Machine-learning estimates, not calculations

1. hexagonal LiPd(0001) grown on orthorhombic Y3Ge4(001): estimated r2SCAN+rVV10 work of separation per unit area 2.62 J m-2